Output of a DFT surrogate for real and hypothetical materials (not simulated directly)

Calculations on PdThCu6Zn4 (P6/mmm) with ML-r²SCAN yield an E_coh of 3.5 eV per atom.
Calculations on trigonal Hf3ON (P31m, no. 157) with ML-r²SCAN yield an E_coh of 7.2 eV per atom.
With ML-r²SCAN, we obtain for Sc15Fe2Sn6Os (Immm) an E_coh of 4.6 eV per atom.
Calculations on Na2Pt3In (R-3m) with ML-r²SCAN yield an E_coh of 4.1 eV per atom.
With ML-r²SCAN, we obtain for rhombohedral Ba2Zn(HAsO4)2(H2AsO4)2 (R3m, no. 160) an E_coh of 4.3 eV per atom.
Calculations on monoclinic Ti-Ta-Be compound Ti2Ta3Be4 (P21/c, no. 14) with ML-r²SCAN yield an E_coh of 5.5 eV per atom.
Calculations on orthorhombic sodium lanthanum indium selenide (NaLa3In2Se8) (Cmc21, no. 36) with ML-r²SCAN yield an E_coh of 4.4 eV per atom.
Calculations on monoclinic Sc6CSe5 (C2/m, no. 12) with ML-r²SCAN yield an E_coh of 5.4 eV per atom.
Calculations on AgC3O4N (Pbca) with ML-r²SCAN yield an E_coh of 4.9 eV per atom.
Calculations on monoclinic Zn-Nb-Fe compound ZnNbFe (Cm, no. 8) with ML-r²SCAN yield an E_coh of 4.2 eV per atom.
Calculations on monoclinic Cs3SbSe4 (P21/c, no. 14) with ML-r2SCAN+rVV10 yield an E_coh of 3.1 eV per atom.
With ML-r2SCAN+rVV10, we obtain for tetragonal Fr4Cd2GeSiTe8 (P-42m, no. 111) an E_coh of 2.9 eV per atom.
Calculations on Si4Ge11TeSe8S13 (I-42m) with ML-r²SCAN yield an E_coh of 3.7 eV per atom.
Calculations on rhombohedral Y4Ni3Pd4PtAu (R-3, no. 148) with ML-r²SCAN yield an E_coh of 5.1 eV per atom.
Calculations on tetragonal scandium tantalum germanide (ScTaGe) (P4/nmm, no. 129) with ML-r²SCAN yield an E_coh of 6.0 eV per atom.
Calculations on monoclinic Na2TiGe2O6(OH)2 (P21/c, no. 14) with ML-r²SCAN yield an E_coh of 4.8 eV per atom.
Calculations on Ga2TiRh5P2 (P4/mbm) with ML-r²SCAN yield an E_coh of 5.1 eV per atom.
With ML-r2SCAN+rVV10, we obtain for monoclinic As2OF8 (C2/c, no. 15) an E_coh of 3.5 eV per atom.
With ML-r²SCAN, we obtain for tetragonal Ca-Ag-Zn-Hf compound Ca2Ag4ZnHf3 (P-4m2, no. 115) an E_coh of 3.7 eV per atom.
Calculations on monoclinic tin iron germanide (SnFe14Ge) (C2/m, no. 12) with ML-r²SCAN yield an E_coh of 4.5 eV per atom.
Calculations on La4AgGa12 (Im-3m) with ML-r²SCAN yield an E_coh of 3.6 eV per atom.
With ML-r2SCAN+rVV10, we obtain for monoclinic Tc2O5F4 (P21/c, no. 14) an E_coh of 4.6 eV per atom.
Calculations on rhombohedral CaB2Se4 (R-3, no. 148) with ML-r²SCAN yield an E_coh of 4.3 eV per atom.
With ML-r²SCAN, we obtain for tetragonal Hf-Cr-Sn-Ru compound Hf2Cr2SnRu9 (P4/mmm, no. 123) an E_coh of 5.8 eV per atom.
Calculations on monoclinic potassium strontium magnesium bromide (K2SrMgBr6) (P21/c, no. 14) with ML-r2SCAN+rVV10 yield an E_coh of 3.5 eV per atom.
Calculations on orthorhombic Mn4Al4ZnSiO16 (Pna21, no. 33) with ML-r²SCAN yield an E_coh of 5.7 eV per atom.
Calculations on monoclinic tin zirconium oxide (SnZr7O16) (Cc, no. 9) with ML-r²SCAN yield an E_coh of 7.2 eV per atom.
With ML-r²SCAN, we obtain for tetragonal strontium titanium iridium silicide (Sr2TiIr3Si4) (P-4m2, no. 115) an E_coh of 5.6 eV per atom.
With ML-r²SCAN, we obtain for Sc4Pt5Ga (Pca21) an E_coh of 6.0 eV per atom.
With ML-r²SCAN, we obtain for orthorhombic Mg-Ni-In compound Mg11Ni4In9 (Cmmm, no. 65) an E_coh of 2.6 eV per atom.
Calculations on Li2W4O8I3Cl7 (P-1) with ML-r²SCAN yield an E_coh of 4.7 eV per atom.
With ML-r2SCAN+rVV10, we obtain for Mg2GeSiN4 (Pmn21) an E_coh of 5.0 eV per atom.